Y4Sc3CoTe3C4Se [P1], (1-10) face | ML-RPBE | adsorption energy of N by RPBE -0.8 eV
Ni3SnO5 [C2/c], Cl on O's site | ML-DD-RSH-CAM (remark: further charges may be stable) | transition level above valence band (0/-1) 4.4 eV
GeC [F-43m], C vacancy, at the chemical potential limit most favorable to the defect | ML-r2SCAN with HSE06 band edges (remark: further charges may be stable) | formation energy with Fermi level in mid gap 2.9 eV
SrPbBr4 [P4/mmm] | ML-r2SCAN+rVV10 | mean electron effective mass 0.4 electron masses
NaAgBr6 [P-1] | ML-r2SCAN+rVV10 | mean electron effective mass 0.8 electron masses
Sr2NiF6 [Cmcm] | ML-r2SCAN+U | predicted band gap 5.0 eV
a-Ge0.24Si0.26S0.5 | ML-r2SCAN+D3 (remark: a learned potential made the glass) | predicted gap without tail states 1.9 eV
TaRhCu [Im-3m], (110) face | ML-r2SCAN | work function 4.7 eV
KPdInSe4 [Pm] | ML-HSE06 | predicted band gap 1.1 eV
V2Sc3As [P63/mmc], (0001) face | ML-PBEsol | surface energy 1.4 J/m²
Na6I5Br [Cm], (010) face | ML-r2SCAN+rVV10 | surface energy 0.2 J/m²
interface between Al(001) and SrO(001) (rock salt structure) | ML-r2SCAN+rVV10 (remark: this method failed a lab check) | work of separation 1.0 J/m²
Na3Cr3SiS8 [R-3m] | ML-r2SCAN | shear modulus 37 GPa
In0.9375Al0.0625As0.875Sb0.125/Ga0.875Al0.125Sb (substrate: AlSb(001)) | ML-HSE06 + spin-orbit coupling (remark: this method failed a lab check) | electron barrier from the first layer into the second 0.8 eV
a-Ge0.33Si0.06Te0.46S0.15 | ML-r2SCAN+rVV10 (remark: a learned potential made the glass) | formation energy 0.0 eV/atom
a-Al0.51Si0.26W0.16Ga0.07O1.87 | ML-r2SCAN (remark: a learned potential made the glass) | static dielectric constant 6.9
Rb3Sr2PaSe6 [C2/m] | ML-r2SCAN+rVV10 | hole mass 2.8 m_e
WNi4 contact on GaAs(110) | ML-r2SCAN | interface energy 0.9 J/m²
C22H14Cl2O [Pc] | ML-G0W0 with spin-orbit coupling | predicted band gap 3.9 eV
Ir(001) on B-ended HfB2(0001) (aluminium diboride structure) | ML-r2SCAN+rVV10 (remark: this method failed a lab check) | work of separation 5.7 J/m²
CsHfO2F [P4/mmm] | ML-r2SCAN+rVV10, without spin-orbit coupling, over all directions | mean electron effective mass 0.6 electron masses
Li2ZnGeS4 [Pmn21], neutral S vacancy, under sulfur-rich conditions | ML-HSE06 | formation energy 2.3 eV
YNbO4 [C2/m], (001) surface, from the bulk band edges | ML-HSE06 | ionization potential 7.9 eV
Mg2ThGeN4 [P3121] | ML-r2SCAN | formation energy -1.0 eV per atom
Sr3Al2O6 [I4/mmm] | ML-HSE06 | predicted band gap 3.7 eV
Ba9Na6Sc3Ta2Sb3O17 [P63/mmc] | ML-r2SCAN+rVV10 | predicted band gap 1.4 eV
CaDy2Se4 [P6222] | ML-r2SCAN+rVV10 | bulk modulus 56 GPa
amorphous Si64Ge28Zr8 oxide | ML-r2SCAN (remark: a learned potential made the glass) | static dielectric constant 4.8
Ag2HgSiTe4 [Fdd2] | ML-r2SCAN | mean linear thermal expansion at 300 K 8 ppm/K
amorphous SiO2/HfO2 with a mixed-oxide dipole layer (75% Pb, 25% C) | ML-r2SCAN (remark: a learned potential made the glass; this method failed a lab check; the HfO2 is largely crystalline) | threshold shift -0.89 V
AlSnF7 [P3121] | ML-HSE06 | predicted band gap 6.7 eV
a-Ge0.17Sb0.06Te0.66Se0.11 | an ML model of a learned potential | density 5.3 g/cm³